Estimates, from a fitted model

# ML-estimated fundamental band gap [electronvolts]; ML-estimated formation enthalpy [eV/atom]; ML-estimated static relative permittivity; ML-estimated thermal conductivity k [W/(cm K)]; ML-estimated melting point [K]
Cs1 Fe1 H1 O5 S1 is 3.24, -1.70, 6.7, 0.0145, 880
Pr₀.₂₅Dy₀.₇₅FeO₃ is 1.99, -2.85, 26, 0.0373, 1900
Cd₀.₉Mg₀.₁Te (F4̄3m, No. 216) is 1.70, -0.55, 10, 0.0220, 1200
MgZr0.1Ti0.9O3 is 3.90, -3.27, 24, 0.0436, 1900
Cs2RbLuCl6 is 7.12, -2.49, 6.8, 0.0075, 1200
Ag7 Ca1 K3 O6 is 2.09, -0.96, 10, 0.0090, 1100
Fe1 Ga2 Se6 Sn1 (P1, No. 1) is 1.56, -0.58, 12, 0.0161, 1100
ScNbPb0.52Sr1.48O6 is 3.39, -3.18, 67, 0.0160, 2100